# Machine-learning estimates for real and hypothetical materials (not simulated directly)

the nickel disilicide/6H-SiC (0001) interface was studied in ML-r²SCAN with HSE06 band edges (remark: this method failed a lab check), where its electron injection barrier equals 0.82 eV.

the yttrium antimonide/zinc oxide (0001) interface was studied in ML-r2SCAN, where its interfacial energy σ equals -2.42 J/m^2.

TaVMn2 (Fm-3m) was studied in ML-r2SCAN, where its plasma frequency equals 4.27 eV.

cobalt aluminide (110)/tantalum(V) nitride (110) (pseudobrookite structure) was studied in ML-r²SCAN+rVV10 with HSE06 band edges, where its electron injection barrier equals 0.39 eV.